Surrogate-model predictions

Compound & Space group & Case & Method & Remark & (-1/-2) thermodynamic transition level above the valence band edge [eV] \\
\hline
HfZrO4 & Pc & Al on Hf's site next to W on Zr's site, an ordered alloy & ML-HSE06 & shallow levels aren't counted & 4.92 \\